Approximate values from a learned model for known or invented materials (not first-principles results):

[ML-r²SCAN+rVV10] amorphous Ge76Co24 oxynitride with 66% N (remark: a learned potential made the glass): formation energy = -0.71 eV/atom
[ML-RPBE] Sn3La5S (P6_3/mcm), (10-11) face: adsorption energy of H by RPBE = -0.77 eV
[ML-r²SCAN+rVV10] Y2Ag (P-3m1), (0001) surface: work function = 3.08 eV
[ML-r²SCAN+rVV10 with HSE06 band edges] monolayer phosphorene on RuO2(110) (remark: this method failed a lab check): electron barrier = 0.35 eV
[ML-GW (G₀W₀@r²SCAN)] AgY4Ca3Na3BaTe12 (Cmcm): predicted band gap = 2.08 eV
[ML-r²SCAN+rVV10] monolayer SnS on Cu(110): unrelaxed work of separation = 1.42 J/m²
[ML-HSE06 with spin–orbit coupling] Zn0.9375Cd0.0625Te/GaSb heterostructure, strained to Zn0.875Mg0.125Te (001) (remark: this method failed a lab check): hole barrier from the first layer into the second = -0.74 eV
[ML-r²SCAN+rVV10] AlLa2Te (P4/mmm): bulk modulus = 54 GPa
[ML-r2SCAN] ZnAu8Co2 (Immm): predicted band gap = 0.00 eV
[ML-r²SCAN with HSE06 band edges] Mg3P2O8 (R-3m), Al replacing Mg (Al_Mg) (remark: further charges may be stable): transition level above valence band (+1/0) = 6.44 eV
[ML-HSE06] ordered In0.25Ga0.75Sb (P-43m), Ga self-interstitial (Ga_i) (remark: further charges may be stable): transition level above valence band (+1/0) = 0.58 eV
[ML-r2SCAN] Nb2MgO5 (C2): energy of formation = -2.83 eV per atom